compound  symmetry  system  method  remark  result
a-Si24.4Mg14.3O57.6N3.7  -  -  an ML model of a learned potential  -  density 2.53 g/cm³
SrAs2O4  P2_1/c, No. 14  neutral oxygen vacancy (V_O), O-rich  ML-r2SCAN+U  -  E_f 3.41 eV
Pd(110) (Fm-3m) contact to BaSnO3(100) (Pm-3m)  -  -  ML-r2SCAN+rVV10 with HSE06 band edges  this method failed a lab check  n-type Schottky barrier height 0.31 eV
TmHf3O3N3  I2_13, No. 199  -  ML-r²SCAN  -  low-frequency dielectric constant 20.9
Sr3Zn4Ga3Pd6  P6/mmm, No. 191  -  ML-r²SCAN  -  predicted Eg 0.00 eV
Sr2CoAlO6(111) surface  Fm-3m, No. 225  -  ML-r²SCAN  -  surface formation energy 1.34 J m⁻²
Fd-3m MgAl2O4(100) on P4/nmm SmSF(001)  -  -  ML-r2SCAN+rVV10 with HSE06 band edges  4f levels left out  Ev(film) - Ev(substrate) -2.03 eV
R-3m PdCoO2(01-12) on P42/mnm SnO2(100)  -  -  ML-r2SCAN+rVV10 with HSE06 band edges  this method failed a lab check  n-type Schottky barrier height -0.11 eV
PbV6O11  P3m1, No. 156  -  ML-GGA-PBEsol  -  resistivity ρ at 300 K 157 uOhm cm
amorphous La77Si12Al11 oxide  -  -  ML-r2SCAN+rVV10  a learned potential made the glass  density 5.69 g/cm³
CuGa2O3(OH)  P2_1/c, No. 14  (012) surface, from the bulk band edges  ML-r²SCAN  -  E_vac − E_VBM 5.35 eV
C24H24MnN6O10  P-1, No. 2  -  ML-r²SCAN  without LO-TO splitting  top zone-centre optical mode 3503 cm-1